Surrogate-model predictions

compound & method & remark & interfacial work of separation [J/m²] \\
\hline
LuIr$_2$(100)/BeO(10$\bar{1}$0) interface & ML-predicted r2SCAN+rVV10 & this method failed a lab check: work of separation & 1.2 \\
K$_3$Sb(10$\bar{1}$0)/Sb$_2$S$_3$(100) interface & ML-predicted r2SCAN+rVV10 & - & 0.5 \\